Approximate values from a learned model:

Q: What does an ML model of a dielectric-dependent hybrid + spin-orbit coupling give for the BiGaxSc1−xO3 (x = 0.75)/strontium zirconate heterojunction, coherently strained to (001)-oriented PrScO3 (remark: this method failed a lab check)?
A: The hole barrier from the first layer into the second is 1.27 eV.

Q: What does an ML model of a dielectric-dependent hybrid + spin-orbit coupling give for YInO3/Ba0.5Sr0.5TiO3 on Sr0.5Pb0.5HfO3(001) (remark: this method failed a lab check)?
A: The hole barrier from the first layer into the second is -0.33 eV.

Q: What does an ML model of a dielectric-dependent hybrid + spin-orbit coupling give for the PbZrxTi1−xO3 (x = 0.25)/BaxSr1−xTiO3 (x = 0.5) heterojunction, coherently strained to (001)-oriented LaGaO3 (remark: this method failed a lab check)?
A: The hole barrier from the first layer into the second is 0.84 eV.

Task: estimate the ML model of a dielectric-dependent hybrid + spin-orbit coupling result for β-Al0.75Ga1.25O3/β-Al0.25In0.5Ga1.25O3 on β-Al0.5In0.5GaO3(010) (remark: this method failed a lab check).
Answer: hole barrier from the first layer into the second -0.06 eV